Learned estimates of DFT results for materials that may not exist (not simulated directly)

an ML model of the study of adsorption in HSE06+D4 (starting from r²SCAN's structures) run on monoclinic GaTi2TaO8 (P2/c), (010) surface plane finished: OH adsorption energy (HSE06+D4) = 1.9 eV
ML-RPBE run on tetragonal Sc4Zn15In2Ge3 (P42/ncm), (001) surface plane finished: hydrogen adsorption energy calculated with the RPBE functional = 0.1 eV